Compound; Space group; Case; Method; Remark; Result
Li2ZnZrO4; I-4m2; Al on Li's site; ML-hybrid DFT (HSE06); further charges may be stable; transition level above valence band (+1/0) 3.96 eV
amorphous Ta₀.₅₅Al₀.₃₁La₀.₁₄O₂.₀₅; -; -; ML-r2SCAN with HSE06's shift; "a learned potential made the glass; this method failed a lab check"; estimated Tauc gap 4.92 eV
Li₅Cd₄SbSe₃S₂; No. 44; -; ML-r2SCAN+rVV10; -; bulk modulus 43.9 GPa
amorphous Se35Ge34Te17S14; -; -; ML-DFT (r2SCAN); a learned potential made the glass; static dielectric constant 11.5
TlMo on amorphous HfSiO4 with 7 O/nm² between them; -; -; ML-DFT (r2SCAN); "a learned potential made the glass; this method failed a lab check"; effective work function 4.80 eV
Mg₆Ge₆TeSe₁₁; No. 44; -; ML-r2SCANh; without LO-TO splitting; top optical phonon 273 cm⁻¹
Au(001)/Ti-ended Ti₂AlN(0001) (211 MAX structure) stack; -; -; ML-r2SCAN+rVV10; this method failed a lab check; work of separation 4.58 J/m²
Sr₂MgAs₂; No. 36; -; ML-r2SCAN and r2SCAN+rVV10; -; electronic permittivity 7.41